compound, space group, case, functional, result
Sc₄Cu₃Ag, "R3̄m, rhombohedral", -, ML-DFT-r2SCAN, reflectivity at the dip 29 %
Fe₃Mg, "Cmmm, orthorhombic", -, ML-DFT-r2SCAN, degree of spin polarisation at the Fermi energy -46 %
TiSb, "P4/mcc, tetragonal", -, ML-DFT-r2SCAN, visible light transmission (VLT) through a 10 nm film 25 %
Cd₂CoNbO₆, "Fm3̄m, cubic", for T = 300 K, ML-r²SCAN+U, isochoric volumetric heat capacity 2.9 MJ/(m³ K)
BiPdAs₂O₆, "Cmmm, orthorhombic", -, ML-DFT-r2SCAN, E 81 GPa
FeVRuTe₆, "P4/mmm, tetragonal", -, ML-r²SCAN+U, Debye characteristic temperature 228 K
Nb₃V₂W₂, "C2/m, monoclinic", -, ML-DFT-r2SCAN, C66 46 GPa
Sr₃Ge₂O₇, "Ima2, orthorhombic", -, ML-r²SCAN with spin–orbit coupling, conduction-band spin splitting 0 meV
HoSnBi, "Cmcm, orthorhombic", -, ML-r²SCAN+rVV10, ε_2 at 5 eV excluding the intraband (Drude) term 8.3
Pd₂H₂FCl₃, "Pm, monoclinic", -, ML-r²SCAN+rVV10, predicted band gap in the presence of spin-orbit coupling 0.5 eV
AgAlO₂, "I4̄2d, tetragonal", -, ML-DFT-HSE06, electronic contribution to the polarizability 5.7 Å³ per formula unit
Sr6NiIr, C2/m, -, ML-r²SCAN+rVV10, real part of the dielectric function at 633 nm -5